Estimated by a model fitted to DFT

I4/mmm TiGa3(001) on I4/mmm Gd2BiO2(101) / estimated r²SCAN+rVV10 / work of separation: 1.68 J/m²
Ni (001) in contact with Zr-ended SrZrO3 (010) / estimated r²SCAN+rVV10 (remark: this method failed a lab check: a work of adhesion's change between two substrates) / work of separation: 1.75 J/m²
monoclinic TiS3 (001) with an orthorhombic GeSe (001) overlayer / estimated r²SCAN+rVV10 / work of separation: 0.22 J/m²
La (001) in contact with LaGaO3 (120) / estimated r²SCAN+rVV10 (remark: this method failed a lab check: a work of adhesion's change between two substrates) / work of separation: 2.25 J/m²
tetragonal Tb2O2Te (103) with an orthorhombic Ag5SbS4 (010) overlayer / estimated r²SCAN+rVV10 / work of separation: 0.62 J/m²
CsCl-type YbIn (100) with an orthorhombic Cu2SnTe3 (101) overlayer / estimated r²SCAN+rVV10 / work of separation: 1.53 J/m²
Cmcm HfGe2(010) on P6/mmm ZrB2(0001) / estimated r²SCAN+rVV10 / work of separation: 4.67 J/m²
Fm-3m TiC(100) on Fd-3m ZrW2(100) / estimated r²SCAN+rVV10 / work of separation: 3.49 J/m²
trigonal MgAl2C2 (10-11) with a hexagonal Zr (0001) overlayer / estimated r²SCAN+rVV10 (remark: this method failed a lab check: work of separation) / work of separation: 2.42 J/m²
Ba (110) in contact with B-ended AlB2 (0001) / estimated r²SCAN+rVV10 (remark: this method has passed no lab check, and failed one on pairs that react) / work of separation: 2.51 J/m²
Ba (110) in contact with baddeleyite-type HfO2 (111) / estimated r²SCAN+rVV10 (remark: this method failed a lab check: a work of adhesion's change between two substrates) / work of separation: 0.89 J/m²
bcc Nb (100) with a tetragonal HfH2 (112) overlayer / estimated r²SCAN+rVV10 / work of separation: 3.49 J/m²
cubic SrF2 (110) with a bcc Na (100) overlayer / estimated r²SCAN+rVV10 (remark: this method failed a lab check: work of separation) / work of separation: 0.42 J/m²
tetragonal CsAgO (110) with a hexagonal GaN (11-20) overlayer / estimated r²SCAN+rVV10 / work of separation: 0.55 J/m²
monoclinic MgWO4 (010) with an orthorhombic Si2CN4 (100) overlayer / estimated r²SCAN+rVV10 / work of separation: 1.39 J/m²
rhombohedral CdCl2 (0001) with a zinc-blende BeTe (111)B overlayer / estimated r²SCAN+rVV10 / work of separation: 0.11 J/m²